Ge3TeS2 (space group P3m1), (10-10) surface, from the bulk band edges by ML-HSE → conduction band minimum below the vacuum level 3.99 eV
ordered SrAgSb₀.₈₇₅P₀.₁₂₅ (space group C2/m), (010) facet, from the bulk band edges by ML-r2SCAN+rVV10 → conduction band minimum below the vacuum level 3.23 eV
Cu₃NSeO₃ (space group R3c), (112̄0) facet, from the bulk band edges by ML-HSE → conduction band minimum below the vacuum level 3.55 eV
Rb₂Se₂ (space group P6̄2m), (101̄0) facet, from the bulk band edges by ML-r2SCAN+rVV10 → conduction band minimum below the vacuum level 2.46 eV
La₆WO₁₂ (space group R3̄), (0001) facet, from the bulk band edges by ML-HSE → conduction band minimum below the vacuum level 1.84 eV
scandium orthoniobate (space group Cmmm), (131) facet, from the bulk band edges by ML-r²SCAN → conduction band minimum below the vacuum level 4.59 eV
MnAl2ZnRh2O8 (space group I41/amd), (101) surface, from the bulk band edges by ML-r²SCAN → conduction band minimum below the vacuum level 3.00 eV
TiV5(PO4)6 (space group P1), (210) surface, from the bulk band edges by ML-r2SCAN+U → conduction band minimum below the vacuum level 4.83 eV
LiSrB3S6 (space group Cc), (010) surface, from the bulk band edges by ML-r²SCAN → conduction band minimum below the vacuum level 3.31 eV
BaCa₃GaCuO₄F₆ (space group P1̄), (11̄0) facet, from the bulk band edges by ML-HSE → conduction band minimum below the vacuum level 4.50 eV
La2ScCrS6 (space group P21/c), (111) surface, from the bulk band edges by ML-r²SCAN → conduction band minimum below the vacuum level 4.57 eV
Lu₂HgO₄ (space group C2/m), (100) facet, from the bulk band edges by ML-HSE → conduction band minimum below the vacuum level 3.40 eV